Neither calculated nor measured, every value below is a machine-learned model's estimate of what the named method would find. Some random noise has been added.

Checked the surrogate HSE06 pair dissociation energy (energy needed to split the neutral pair into isolated neutral defects) for the nearest-neighbour pair of an extra Ni atom between lattice sites and substitutional C on the S site in MoS2 (P63/mmc) and got 1.62 eV.
[surrogate HSE06] The binding energy (separated minus paired, all defects neutral) for a pair of adjacent defects in GaN (P63mc) comprising substitutional Cr on the Ga site and an interstitial Au atom is 0.8 eV.
Surrogate HSE06 predicts the pairing energy (isolated neutral defects minus neutral pair, positive if bound) for Nb at an interstitial site adjacent to a single H interstitial in litharge-type SnO to be 0.50 eV.
For reference, the surrogate HSE06 pairing energy (isolated neutral defects minus neutral pair, positive if bound) for a single Cu interstitial and one Al atom in an interstitial position on neighbouring sites in HfZrO4 (Pc) is about -0.2 eV.
The pair binding energy (neutral charge states, negative if unbound) obtained with surrogate HSE06 for the Y_Si substitutional defect adjacent to W occupying one N site in orthorhombic Si2N2O is 2.7 eV.
Entry for substitutional Co on the Ga site paired with interstitial Cu at nearest-neighbour distance in GaAs (remark: all defects neutral): surrogate HSE06 binding energy = 0.9 eV.
The complex binding energy (sum of the two neutral formation energies minus that of the neutral pair) for zinc-blende ZnTe containing one Ru atom in place of a host Zn atom and a single H interstitial as nearest neighbours, according to surrogate HSE06, is 1.8 eV.
Surrogate HSE06 puts the defect-pair binding energy (all species neutral, positive for attraction) for the Bi-on-Si substitution adjacent to the Si monovacancy in SiO2 at about 6.7 eV.
Modelling the nearest-neighbour pair of one W atom in place of a host La atom and the Fe-on-La substitution in LaAlO3 (R-3c) with surrogate HSE06, one finds that the neutral-state binding energy is 1.0 eV.
Based on surrogate HSE06, the neutral-pair binding energy for a single Co interstitial and the Cr interstitial side by side in zinc-blende ZnTe is estimated at 2.42 eV.
For the complex binding energy (sum of the two neutral formation energies minus that of the neutral pair) for N at a site normally held by O next to Re at a site normally held by Mg in rock-salt MgO, the surrogate HSE06 value is about 4.9 eV.
Surrogate HSE06 puts the defect-defect binding energy for the first-neighbour pair formed by N at an interstitial site and Sn substituting for Ge in GeO2 (P42/mnm) (remark: all defects neutral) at 0.4 eV.
For Al2O3 (C2/m) containing the Al interstitial and substitutional C on the Al site as nearest neighbours (remark: all defects neutral), the pairwise binding energy at the surrogate HSE06 level of theory is 3.6 eV.
Surrogate HSE06 predicts the defect binding energy (pair and separate parts all uncharged, positive means bound) for a single Si atom replacing O and S on the O sublattice in adjacent positions in the GeO2 (P42/mnm) lattice to be about -0.6 eV.
Next is the 1NN complex of the Pt_Si substitutional defect with the F_i defect in 3C-SiC, where surrogate HSE06 puts the defect binding energy (pair and separate parts all uncharged, positive means bound) at 2.1 eV.
The entry for polar orthorhombic HfO2 containing the O_i defect and a single As atom replacing O as nearest neighbours (remark: all defects neutral) records the surrogate HSE06 pair binding energy as 2.28 eV.
The surrogate HSE06 functional places the pair dissociation energy (energy needed to split the neutral pair into isolated neutral defects) for C occupying one O site with an interstitial Ni atom as its nearest neighbour in cuprite Cu2O at 2.8 eV.
